Estimates, from a fitted model

For each compound: ML-estimated band gap [eV]; ML-estimated α_L [10⁻⁶/K]; ML-estimated volume modulus [gigapascals]; ML-estimated elastic modulus [GPa]; ML-estimated formation enthalpy [eV per atom]
Hg0.7Pb0.3Br2: 3.20 32.2 17.5 18 -0.68
Cs2Hg3(SnS4)2 (Aea2): 2.55 18.7 20.5 27 -0.67
Cu2HgTa0.04Sn0.96Te4: 0.44 8.6 48.4 49 -0.20
WRe0.01Se1.99: 1.54 8.0 51 90 -0.64
La3AgGeSe7: 1.98 11.4 56 72 -1.6
Ba0.97Nb2O6Sn0.03: 3.45 8.2 107 150 -3.1
NaSe2Ga: 2.93 20.7 30.9 37 -1.0
Sm0.8Er0.2F3: 9.39 15.3 91 110 -4.4
K3YMo4O15: 3.60 20.8 35.5 45 -2.3
Cs2Cu2Sb2Se4.7S0.3 (P-1): 1.35 22.8 21.1 30 -0.63
Li0.99Tl0.01BiS2: 0.51 20.5 40.6 52 -0.78
RbFeN: 1.04 22.3 33.8 47 -0.24
Ag2SbSe4: 1.16 16.4 29.2 27 -0.16
ZnBiIO2: 2.79 14.9 43.8 56 -1.2
Sr3Sb2: 1.20 17.9 34.6 47 -1.1
ZnO0.95S0.05: 3.15 4.8 136 110 -1.8
Sb0.04P0.96In: 1.25 4.7 68 80 -0.34
Rb2Cd3B16O27.75S0.25: 4.86 10.1 84 110 -2.5
Se0.08S2.92N2O: 2.56 28.3 10.7 15 0.12
MoS0.39Se1.61: 1.65 8.8 48.2 80 -0.8
MnC2(SeN)2: 3.85 16.0 19.4 26 0.09
Cd0.7Zn0.3O: 2.61 10.0 138 100 -1.4
Cd2FeVS6 (Cmc21): 1.33 9.7 44.0 47 -0.71
Zr0.16Ti0.84S3: 1.11 13.5 46.4 65 -1.3
EuAl2As2: 0.76 9.4 58 90 -0.9
Ba3NaSn2O6: 2.85 15.1 60 78 -2.4
YbTeCdSe: 1.33 13.6 44.6 52 -1.2
Ba2GeSe2S2: 2.67 15.2 32.2 42 -1.7
TlLiSe0.8Te0.2: 1.05 28.3 25.0 30 -0.76
Ba0.95Sr0.05MnI4O12: 3.06 21.1 40.2 48 -1.0
Y(AgTe)3: 0.63 15.7 44.5 44 -0.64
Zn0.92Pd0.08GeAs2: 1.02 7.4 69 100 -0.21